Machine-learning estimates, not calculations

## P63/mmc Cr2AlC(0001) on R-3m RbSmO2(0001)
ML-r2SCAN+rVV10 results
remark: this method failed a lab check: work of separation
ideal work of separation: 0.4 J/m²

## Rb2O (111) on Cs2SnCl6 (111)
ML-r2SCAN+rVV10 results
ideal work of separation: 0.4 J/m²